Surrogate-model predictions

| compound | method | remark | result |
|---|---|---|---|
| tetragonal Cu2HgSiTe4 (110) on a rhombohedral perovskite CsGeI3 (11-20) substrate | ML-estimated r²SCAN+rVV10 | - | ideal work of separation (W_sep) 0.3 J m-2 |
| P4/mmm CoPt(100) on Cmcm Hf3AlN(001) | ML-estimated r²SCAN+rVV10 | - | ideal work of separation (W_sep) 4.36 J m-2 |
| monoclinic Ir4Si5 (001) on a cubic ZnSe (100) substrate | ML-estimated r²SCAN+rVV10 | this method failed a lab check: work of separation | ideal work of separation (W_sep) 1.4 J m-2 |
| cubic ZrIr3 (111) on a monoclinic NbTe2 (10-1) substrate | ML-estimated r²SCAN+rVV10 | - | ideal work of separation (W_sep) 1.83 J m-2 |
| I-42d CuInTe2(001) on I4/mmm Sr2ZnN2(001) | ML-estimated r²SCAN+rVV10 | - | ideal work of separation (W_sep) 0.56 J m-2 |
| R-3m NaYS2(0001) on Pnma BaCu2S2(100) | ML-estimated r²SCAN+rVV10 | - | ideal work of separation (W_sep) 1.13 J m-2 |
| Pnma Ru4Si3(001) on P6/mmm AlB2(0001) | ML-estimated r²SCAN+rVV10 | - | ideal work of separation (W_sep) 4.05 J m-2 |
| face-centered cubic Al (110) on an orthorhombic InGaN2 (010) [wurtzite (10-10)] substrate | ML-estimated r²SCAN+rVV10 | this method failed a lab check: work of separation | ideal work of separation (W_sep) 2.37 J m-2 |
| Pm-3m HoHg(111) on Pnma Sn2S3(001) | ML-estimated r²SCAN+rVV10 | this method failed a lab check: work of separation | ideal work of separation (W_sep) 2.99 J m-2 |
| cubic ScNiSb (110) on a tetragonal ThOTe (001) substrate | ML-estimated r²SCAN+rVV10 | - | ideal work of separation (W_sep) 0.92 J m-2 |
| antifluorite Ir2P (111) on a cubic SrTiO3 (100) substrate | ML-estimated r²SCAN+rVV10 | this method failed a lab check: work of separation | ideal work of separation (W_sep) 1.25 J m-2 |
| tetragonal TeO2 (100) on a rhombohedral KLaO2 (10-14) substrate | ML-estimated r²SCAN+rVV10 | - | ideal work of separation (W_sep) 0.73 J m-2 |
| Bi(0001) on NaCl(001) (rock salt structure) | ML-estimated r²SCAN+rVV10 | this method failed a lab check: a work of adhesion's change between two substrates | separation work 0.22 J m-2 |
| antifluorite Rh2P (110) on a TaN (11-20) [P-62m] substrate | ML-estimated r²SCAN+rVV10 | - | ideal work of separation (W_sep) 1.9 J m-2 |
| P-6m2 WC(11-20) on F-43m CuI(110) | ML-estimated r²SCAN+rVV10 | this method failed a lab check: work of separation | ideal work of separation (W_sep) 1.52 J m-2 |
| hexagonal Sm (0001) on a hexagonal CuS (0001) substrate | ML-estimated r²SCAN+rVV10 | - | ideal work of separation (W_sep) 4.73 J m-2 |
| D0a Cu3Al (001) on a rhombohedral B6P (01-12) substrate | ML-estimated r²SCAN+rVV10 | this method failed a lab check: work of separation | ideal work of separation (W_sep) 2.91 J m-2 |
| cubic ZrRu (110) on an orthorhombic PtGe (011) substrate | ML-estimated r²SCAN+rVV10 | - | ideal work of separation (W_sep) 3.17 J m-2 |
| rhombohedral NaInSe2 (01-12) on a trigonal Pr2O2S (0001) substrate | ML-estimated r²SCAN+rVV10 | - | ideal work of separation (W_sep) 0.56 J m-2 |
| hexagonal TaSi2 (0001) on a cubic PbS (110) substrate | ML-estimated r²SCAN+rVV10 | this method failed a lab check: work of separation | ideal work of separation (W_sep) 1.39 J m-2 |
| orthorhombic WTe2 (001) on a B1 MgO (100) substrate | ML-estimated r²SCAN+rVV10 | this method failed a lab check: work of separation | ideal work of separation (W_sep) 0.38 J m-2 |
| cubic ZrIr3 (111) on a cubic BaNbO3 (111) substrate | ML-estimated r²SCAN+rVV10 | - | ideal work of separation (W_sep) 4.38 J m-2 |
| orthorhombic GdAlO3 (001) on an orthorhombic ScAlO3 (001) substrate | ML-estimated r²SCAN+rVV10 | - | ideal work of separation (W_sep) 3.55 J m-2 |
| cubic Laves phase PrMg2 (110) on a cubic YH2 (110) substrate | ML-estimated r²SCAN+rVV10 | - | ideal work of separation (W_sep) 1.69 J m-2 |